{"formula": "double perovskite Cs2NaBiCl6", "xc": "ML-r2SCAN shifted to the HSE06 gap with spin–orbit coupling", "refractive index at 589 nm": 1.90}
{"formula": "Rb3MnCr3O8", "sg": "R-3m", "xc": "ML-r2SCAN+U shifted to the HSE06 gap", "refractive index at 589 nm": 2.14}
{"formula": "C12H14AgF6N6As", "sg": "C2/c", "xc": "ML-r2SCAN+rVV10 shifted to the HSE06 gap", "refractive index at 589 nm": 1.78}
{"formula": "CaAl2SiS6", "sg": "Cccm", "xc": "ML-r2SCAN shifted to the HSE06 gap", "refractive index at 589 nm": 2.20}
{"formula": "C13H18N2Ti4", "sg": "Pm-3", "xc": "ML-r2SCAN+rVV10 shifted to the HSE06 gap", "refractive index at 589 nm": 2.12}
{"formula": "Rb4CuCl7", "sg": "C2/m", "xc": "ML-r2SCAN shifted to the HSE06 gap", "refractive index at 589 nm": 1.67}
{"formula": "SbSiSe3", "sg": "R-3", "xc": "an ML model of an independent-particle absorption spectrum (r2SCAN+D4, shifted to HSE06's gap)", "refractive index at 589 nm": 4.33}
{"formula": "RbReO2F4", "sg": "P-421m", "xc": "ML-r2SCAN+rVV10 shifted to the HSE06 gap", "refractive index at 589 nm": 1.70}
{"formula": "Se2YBiO6", "sg": "P63/mmc", "xc": "ML-r2SCAN shifted to the HSE06 gap", "refractive index at 589 nm": 2.06}
{"formula": "NaHfO(AsO4)", "sg": "P21/c", "xc": "ML-r2SCAN shifted to the HSE06 gap", "refractive index at 589 nm": 1.79}
{"formula": "Na3Hf4Te2Rh3O18", "sg": "P63/mmc", "xc": "ML-r2SCAN shifted to the HSE06 gap", "refractive index at 589 nm": 2.13}
{"formula": "KFeO2", "sg": "Fd-3m", "xc": "ML-r2SCAN+U", "refractive index at 589 nm": 1.97}